Neural-network predictions for real and hypothetical materials

Co₄O₃F₅ in Cmcm by ML-r2SCAN+U shifted to the HSE06 gap -> RI (long-wavelength limit) 2.27
I₂Si₂O₇ in C2/m by ML-r2SCAN+U shifted to the HSE06 gap -> RI (long-wavelength limit) 1.91
CaSiAg₂Se₂S₂ in R3 by ML-r2SCAN shifted to the HSE06 gap -> RI (long-wavelength limit) 2.42
Li10Al14O25Cl2 in F23 by ML-r2SCAN shifted to the HSE06 gap -> RI (long-wavelength limit) 1.65
HKMo₃O₁₀ in P1̄ by ML-r2SCAN shifted to the HSE06 gap -> RI (long-wavelength limit) 1.99
PrGeF5 in Cm by ML-r2SCAN shifted to the HSE06 gap -> RI (long-wavelength limit) 1.61
InCeI₆ in C2 by ML-r2SCAN+rVV10 shifted to the HSE06 gap -> RI (long-wavelength limit) 2.09
BaNpO₅ in Immm by ML-r2SCAN shifted to the HSE06 gap with spin–orbit coupling -> RI (long-wavelength limit) 1.97
Ra₃Ti₄O₉ in P4 by ML-r2SCAN+U shifted to the HSE06 gap -> RI (long-wavelength limit) 2.46
rhombohedral ScF₃ in R3̄c by ML-r2SCAN shifted to the HSE06 gap -> RI (long-wavelength limit) 1.425
K₃Re₂OF₁₀ in I4/mmm by ML-r2SCAN shifted to the HSE06 gap -> RI (long-wavelength limit) 1.68
Ag₂ScBO₄ in Cmcm by ML-r2SCAN shifted to the HSE06 gap -> RI (long-wavelength limit) 2.11
SrYb(BN₂)Br₂ in Cm by ML-r2SCAN shifted to the HSE06 gap -> RI (long-wavelength limit) 1.86
MgAc₃Mn₄O₁₀ in P4₂/n by ML-r2SCAN+U shifted to the HSE06 gap -> RI (long-wavelength limit) 2.32
CsH₂₇C₁₁N₁₆O₇ in Pmn2₁ by ML-r2SCAN+rVV10 shifted to the HSE06 gap -> RI (long-wavelength limit) 1.62
Cs₂Mg₃Te₄ in Fmmm by ML-r2SCAN+rVV10 shifted to the HSE06 gap -> RI (long-wavelength limit) 2.21
BSnBrCl₄ in C2/m by ML-r2SCAN+rVV10 shifted to the HSE06 gap -> RI (long-wavelength limit) 1.92
ZnSH₃ in C2 by ML-r2SCAN+rVV10 shifted to the HSE06 gap -> RI (long-wavelength limit) 1.83
Li2In2B2P4O16(OH)2 in P21/c by ML-r2SCAN shifted to the HSE06 gap -> RI (long-wavelength limit) 1.61
Ba₃ThS₇ in Imm2 by ML-r2SCAN+rVV10 shifted to the HSE06 gap -> RI (long-wavelength limit) 2.24
BaLa₂B₄O₁₀ in R3 by ML-r2SCAN shifted to the HSE06 gap with spin–orbit coupling -> RI (long-wavelength limit) 1.76
Sr₅As₂O₂ in Fmmm by ML-r2SCAN+rVV10 shifted to the HSE06 gap -> RI (long-wavelength limit) 2.48
TlYP₂O₆ in P2₁/c by ML-r2SCAN+rVV10 shifted to the HSE06 gap -> RI (long-wavelength limit) 1.80
CaAg₂S₂ in P3̄m1 by ML-r2SCAN shifted to the HSE06 gap -> RI (long-wavelength limit) 2.48